All values below are estimates from a machine-learned model of what the named method would give, not calculations or measurements. Some random noise has been added.

For substitutional Be on the Si site sitting between the a-Ho<sub>2</sub>Si<sub>2</sub>O<sub>7</sub> film and the silicon(001) surface (remark: an idealized interface; a learned potential made the glass), the segregation energy per dopant atom at the ML-predicted r²SCAN level of theory is about -0.6 eV.
For W at an interstitial site bound to the vacancy-centred BiV cluster in α-Ge, the trapping energy (energy released when the neutral cluster binds one more neutral interstitial) at the ML-predicted HSE level of theory is 2.8 eV.
In the ML-predicted HSE description of Sb substituting for O adjacent to P substituting for O in α-quartz germanium dioxide, the binding energy Eb (energy cost of separating the pair) for neutral defects is 0.7 eV.
For a system consisting of Hf on Si's site next to Sn on Si's site in zinc-blende SiGe (F-43m, an ordered alloy), the ML-predicted HSE binding energy (positive if they attract) (between neutral defects) is 0.14 eV.
Density functional theory with ML-predicted HSE puts the binding energy (positive = bound) for neutral pair from neutral constituents for the complex formed by vanadium at the Al position and Br at the O position in corundum (aluminium oxide) at 0.2 eV.
We report the ML-predicted r²SCAN work of separation (relaxed, with the impurity staying on whichever surface gives the lower energy) for a layer of iridium(111) on a substrate of zinc aluminate (001) with a sheet density of 9.2e14 B atoms per cm² sandwiched between them (remark: not checked against measurements) as 1.75 J/m².
The ML-predicted HSE data give the binding energy for neutral defects (positive means attraction) for an Al substitutional paired with interstitial Cl in cubic diamond (carbon) as 3.33 eV.
According to ML-predicted HSE, the binding energy (positive if they attract) (between neutral defects) for the Hf-Br pair (Hf_Si–Br_Si) in diamond cubic Si equals 2.3 eV.
ML-predicted r²SCAN segregation energy per atom (most stable interface position minus a position inside the semiconductor) for one Au atom in an interstitial position at an interface site in the tin/germanium(001) stack (remark: an idealized interface): about -3.1 eV.
Within ML-predicted r²SCAN, the work of separation after relaxation for the tin(100)-on-niobium pentoxide (111) interface carrying Zr at 6.0 atoms per nm² (remark: not checked against measurements) comes to about 1.16 J/m².
The short answer is that the ML-predicted r²SCAN relaxed film-substrate work of separation for the aluminum(001)/C54-structured titanium disilicide (111) junction incorporating 0.88 ML of P (remark: not checked against measurements) is about 1.0 J/m².
